Machine-learning estimates, not calculations

When Ti_int [+4] in GaSb (zinc-blende) is calculated with surrogate r2SCAN, the migration barrier is 1.39 eV.

When a complex of selenium substituting for oxygen and tantalum replacing a hafnium atom in HfSiO4 in I41/amd is calculated with surrogate HSE06 (remark: shallow levels aren't counted), the transition level for +1/0 relative to the VBM is 4.7 eV.

We ran ML-predicted r2SCAN on Cr on interstitial sites, q = +3 in Cu2O (cuprite) and found that its migration barrier is 0.76 eV.

We ran ML-HSE06 on a fluorine atom at an interstitial site beside a hafnium atom occupying a gallium site in wurtzite GaN and found that its stabilization energy of the pair in Hf_Ga(+1) + F_i(+1) → Hf_Ga–F_i(+2) is 0.01 eV.

When a complex of Cl in place of one C atom and Pt on the C site in 4H-SiC in P63mc is calculated with estimated HSE06, the binding energy of the -1 complex is 1.43 eV.

We ran surrogate r2SCAN on the Mn interstitial in the +3 charge state in bixbyite Sc2O3 and found that its migration barrier is 1.31 eV.

We ran estimated HSE06 on a Cr_i interstitial paired with an extra, interstitial Fe atom in silicon and found that its charge-neutral pair binding energy is 0.56 eV.

We ran surrogate HSE06 on aluminum replacing a zirconium atom next to interstitial nitrogen in monoclinic ZrO2 and found that its binding energy of the pair in charge state +2 is 2.54 eV.

We ran ML-HSE06 on P(i) [+5] in SiO2 (α-quartz) and found that its diffusion barrier is 1.93 eV.

When the V_Hf-N_i pair in monoclinic HfO2 is calculated with ML-predicted HSE06, the binding energy (positive if they attract) (Fermi level at mid-gap) is 3.29 eV.

We ran surrogate r2SCAN on Sb interstitial in charge state +3 in AlN in P63mc (wurtzite) and found that its long-range migration barrier is 1.87 eV.

We ran ML-estimated HSE06 on molybdenum in place of one gallium atom beside lanthanum on the gallium site in beta-Ga2O3 and found that its binding energy with the Fermi level at the host's own trapped hole's level is -0.19 eV.